Estimated by a model fitted to DFT

BiO<sub>2</sub>(100) on a CaNb<sub>2</sub>O<sub>6</sub>(100) substrate by ML-estimated r2SCAN+rVV10 → work of separation 2.11 J/m²
Fm-3m Ir(100) on P63mc CdS(11-20) by ML-estimated r2SCAN+rVV10 (remark: this method failed a lab check: work of separation) → work of separation 2.08 J/m²
Cmcm MgTi2O5(110) on R-3m ScAlCO(01-12) by ML-estimated r2SCAN+rVV10 → work of separation 1.12 J/m²
PtGe(001) on a CaHBr(001) substrate by ML-estimated r2SCAN+rVV10 (remark: this method failed a lab check: work of separation) → work of separation 0.23 J/m²
Fm-3m ZrC(100) on R-3 Mo3Te4(10-11) by ML-estimated r2SCAN+rVV10 → work of separation 0.83 J/m²
Zr(0001) on a Tm(10-11) substrate by ML-estimated r2SCAN+rVV10 → work of separation 2.83 J/m²
PdS(001) on a Ba<sub>2</sub>SnO<sub>4</sub>(001) substrate by ML-estimated r2SCAN+rVV10 → work of separation 0.96 J/m²
Pnma IrGe(101) on P4/mmm MnPd(101) by ML-estimated r2SCAN+rVV10 → work of separation 2.97 J/m²
K(110) on a Co<sub>2</sub>MnSn(110) substrate by ML-estimated r2SCAN+rVV10 → work of separation 1.06 J/m²
Cmcm TaB(010) on Ibam Ba2ZnBi2(010) by ML-estimated r2SCAN+rVV10 (remark: this method failed a lab check: work of separation) → work of separation 1.73 J/m²
Pbam Ru5Si3(010) on Fm-3m CeO2(110) by ML-estimated r2SCAN+rVV10 (remark: this method failed a lab check: work of separation) → work of separation 2.79 J/m²
PtSi(011) on a TiCoSb(110) substrate by ML-estimated r2SCAN+rVV10 (remark: this method failed a lab check: work of separation) → work of separation 2.56 J/m²